Estimates, from a fitted model

Columns: ML-estimated highest phonon frequency [cm^-1]; ML-estimated room-temperature thermal conductivity [W/m·K]
Si0.4Bi0.198Sb0.002TePb0.4, 390 0.54
Pr2MgMn3RuS12, 420 1.4
OAuGe2, 520 4.1
Li0.21Na0.14CoO2, 770 4.5
CuV4S8, 440 2.1
Na3GaSe3, 270 1.2
LiGaH4 (#14), 1900 3.2
NCl3 (#148), 1000 1.6
NiGaO2, 670 51
LiBi3(BrO2)2, 600 0.9
CsIF4, 540 0.60
Hf0.91GeC0.09O4, 930 5.1
W0.92Te0.08, 250 19
RbSb(GeO3)3, 960 2.8
BaZn2O2F2, 610 2.1
Cs3La2(BO3)3, 1300 1.4